# Learned estimates of DFT results for possibly hypothetical materials (not first-principles results)

Calculations on the Ta$_{3}$Au/ZnO (000$\bar{1}$) contact with ML-r2SCAN with HSE06 band edges (remark: this method failed a lab check) yield a Φ$_{Bn}$ of 0.18 eV.

With ML-HSE, we obtain for Mn on the Sc site ($\mathrm{Mn_{Sc}}$) in ScPSe$_{3}$S (P$\bar{1}$, No. 2) (remark: further charges may be stable) a (0/+1) charge transition level above the VBM of 0.02 eV.

Calculations on Pt$_{3}$Ni$_{5}$Nb$_{2}$Sc$_{2}$Hf$_{2}$ (P3m1, No. 156) with ML-r²SCAN yield a Drude plasma frequency of 2.58 eV.

With ML-r²SCAN, we obtain for Cd$_{5}$Zn$_{2}$Mg$_{3}$O$_{10}$ (Pna2$_{1}$, No. 33) a clamped-ion permittivity ε$_{∞}$ computed with the r2SCAN functional of 4.34.